Machine-learning estimates, not calculations

According to surrogate DFT-r2SCAN, diffusion of B-site Cu via B vacancies in zinc-blende BAs (q = +1) has a migration barrier of 3.02 eV.
At the surrogate DFT-r2SCAN level, interstitial vanadium diffusion in α-quartz SiO₂ (space group P3₂21) (q = +1) shows a migration barrier of 0.76 eV.
At the estimated DFT-r2SCAN level, interstitial Si diffusion in bulk 2H-WSe₂ (space group P6₃/mmc) (q = +2) shows a migration barrier of 1.27 eV.
According to estimated DFT-r2SCAN, migration of the Ca_Cd–V_Cd pair in CdTe (q = -2) has a migration barrier of 1.25 eV.
At the ML-predicted DFT-r2SCAN level, interstitial Ta diffusion in orthorhombic YF₃ (space group Pnma) (q = +3) shows a migration barrier of 1.92 eV.
At the ML-estimated DFT-r2SCAN level, migration of the O_As–V_As pair in GaAs (q = 0) shows a migration barrier of 2.63 eV.
According to ML-estimated DFT-r2SCAN, interstitial Br diffusion in fluorite-type CaF₂ (space group Fm3̄m) (q = +1) has a migration barrier of 1.09 eV.
According to ML-estimated DFT-HSE06, interstitial Mo diffusion in AlN (q = +4) has a migration barrier of 2.29 eV.